Surrogate-model predictions

beta-Ga2O3 (C2/m), Li on Ga's site next to interstitial Cl by ML-estimated DFT-HSE06 => binding energy (positive if they attract) (Fermi level at the host's own trapped hole's level) 1.33 eV
monoclinic ZrO$_2$, As substitutional on O complexed with interstitial vanadium by surrogate DFT-HSE06 => binding energy (positive if they attract) (As_O(0) + vanadium_i(+2) → As_O–vanadium_i(+2)) 1.34 eV
HfZrO4 (Pc), Be on Hf's site next to a vacancy of O, an ordered alloy by ML-DFT-HSE06 => binding energy (positive if they attract) (Be_Hf(-2) + v_O(-2) + e⁻ → Be_Hf–v_O(-5)) -0.27 eV
α-quartz SiO$_2$ (P3$_2$21), N-Sc pair (N$_{O}$–Sc$_{Si}$) by ML-estimated DFT-HSE06 (remark: shallow levels aren't counted) => transition level below conduction band (-1/-2) 2.56 eV
beta-Si$_3$N$_4$, C-Sr pair (C$_{N}$–Sr$_{Si}$) by surrogate DFT-HSE06 (remark: shallow levels aren't counted) => transition level above valence band (+3/+2) 0.02 eV
zincblende GaAs (F$\bar{4}$3m), Sc-Fe pair (Sc$_{Ga}$–Fe$_{i}$) by ML-DFT-HSE06 => binding energy (positive if they attract) (Sc_Ga(0) + Fe_i(0) → Sc_Ga–Fe_i(0)) 0.18 eV
zincblende ZnS, Y-Be pair (Y$_{Zn}$–Be$_{i}$) by surrogate DFT-HSE06 (remark: shallow levels aren't counted) => transition level above valence band (+3/+1) 1.86 eV
rhombohedral AlLaO$_3$, Li-N pair (Li$_{Al}$–N$_{O}$) by ML-estimated DFT-HSE06 => binding energy (positive if they attract) (Li_Al(-2) + N_O(+3) → Li_Al–N_O(+1)) 1.96 eV
4H-SiC (P6$_3$mc), P$_{i}$ diffusion, charge state 0 by ML-DFT-r2SCAN => migration barrier 1.43 eV
zinc-blende InP (F-43m), F on P's site next to Sb on In's site by ML-DFT-HSE06 => binding energy (positive if they attract) (F_P(+1) + Sb_In(+1) → F_P–Sb_In(+2)) 0.99 eV
bixbyite In$_2$O$_3$ (Ia$\bar{3}$), Ag-Li pair (Ag$_{In}$–Li$_{i}$) by estimated DFT-HSE06 => binding energy (positive if they attract) (between neutral defects) 2.22 eV
TiC (Fm-3m), Re migration by the vacancy mechanism, rock-salt, on Ti's site, paired with a vacancy of Ti by estimated DFT-r2SCAN => migration barrier 5.19 eV
tetragonal ZrSiO$_4$ (I4$_1$/amd), Al-As pair (Al$_{Si}$–As$_{Zr}$) by ML-predicted DFT-HSE06 => binding energy (positive if they attract) (Al_Si(-1) + As_Zr(-1) → Al_Si–As_Zr(-2)) -0.03 eV
α-Al$_2$O$_3$ (R$\bar{3}$c), Mn-Na pair (Mn$_{Al}$–Na$_{i}$) by surrogate DFT-HSE06 (remark: shallow levels aren't counted) => transition level above valence band (+1/0) 3.01 eV
zinc-blende AlAs (F-43m), Ta on Al's site next to interstitial Cl by estimated DFT-HSE06 => binding energy (positive if they attract) (Ta_Al(0) + Cl_i(+1) → Ta_Al–Cl_i(+1)) 1.09 eV
m-HfO$_2$, In-Nb pair (In$_{Hf}$–Nb$_{Hf}$) by ML-estimated DFT-HSE06 => binding energy (positive if they attract) (In_Hf(-1) + Nb_Hf(0) → In_Hf–Nb_Hf(-1)) 0.07 eV
tetragonal HfSiO$_4$ (I4$_1$/amd), Be-Cd pair (Be$_{Si}$–Cd$_{Si}$) by surrogate DFT-HSE06 (remark: shallow levels aren't counted) => transition level above valence band (-2/-3) 2.38 eV
diamond (C), Be-Mo pair (Be$_{C}$–Mo$_{C}$) by ML-DFT-HSE06 (remark: shallow levels aren't counted) => transition level above valence band (+1/0) 1.32 eV
α-quartz GeO2 (P3121), Al on Ge's site next to interstitial Cu by ML-DFT-HSE06 (remark: shallow levels aren't counted) => transition level above valence band (+1/0) 2.08 eV
α-SnO, Li-Sr pair (Li$_{Sn}$–Sr$_{Sn}$) by surrogate DFT-HSE06 => binding energy (positive if they attract) (Fermi level at mid-gap) 0.15 eV
diamond-cubic Si (Fd$\bar{3}$m), Re$_{i}$ diffusion, charge state 0 by surrogate DFT-r2SCAN => migration barrier 1.58 eV
cubic Y$_2$O$_3$ (Ia$\bar{3}$), N-Fe pair (N$_{O}$–Fe$_{i}$) by ML-estimated DFT-HSE06 (remark: shallow levels aren't counted) => transition level above valence band (+2/+1) 1.96 eV
rutile TiO$_2$, Al-Sn pair (Al$_{Ti}$–Sn$_{Ti}$) by ML-estimated DFT-HSE06 => binding energy (positive if they attract) (Fermi level at mid-gap) -0.05 eV
sphalerite-type CdTe, F-C pair (F$_{Te}$–C$_{i}$) by ML-estimated DFT-HSE06 (remark: shallow levels aren't counted) => transition level above valence band (+3/+1) 0.09 eV
wurtzite AlN (P63mc), Y on Al's site next to interstitial Co by ML-estimated DFT-HSE06 => binding energy (positive if they attract) (Y_Al(0) + Co_i(+1) → Y_Al–Co_i(+1)) 0.26 eV
Ge-I, Lu-H pair (Lu$_{Ge}$–H$_{i}$) by ML-predicted DFT-HSE06 => binding energy (positive if they attract) (Fermi level at mid-gap) 0.92 eV
alpha-GaN, gallium divacancy (Vac$_{Ga}$–Vac$_{Ga}$) by ML-estimated DFT-HSE06 => binding energy (positive if they attract) (v_Ga(-2) + v_Ga(-2) → v_Ga–v_Ga(-4)) -0.75 eV
hexagonal BN, C-P pair (C$_{B}$–P$_{B}$) by estimated DFT-HSE06 (remark: shallow levels aren't counted) => transition level above valence band (0/-1) 4.53 eV
2H-WSe$_2$, Ti-Zr pair (Ti$_{W}$–Zr$_{W}$) by ML-estimated DFT-HSE06 (remark: shallow levels aren't counted) => transition level above valence band (-1/-2) 0.52 eV
ceria (CeO$_2$), C-vacancy pair (C$_{Ce}$–Vac$_{O}$) by estimated DFT-HSE06 => binding energy (positive if they attract) (C_Ce(-2) + v_O(+1) → C_Ce–v_O(-1)) 1.44 eV
zincblende ZnSe (F$\bar{4}$3m), S–vacancy pair moving on the Se sublattice, charge state -2 by ML-predicted DFT-r2SCAN => migration barrier 2.49 eV
monoclinic ZnGaInO$_4$ (P2/m), Be-W pair (Be$_{Zn}$–W$_{In}$), long-range-ordered alloy by ML-estimated DFT-HSE06 => binding energy (positive if they attract) (Be_Zn(0) + W_In(+1) → Be_Zn–W_In(+1)) 0.02 eV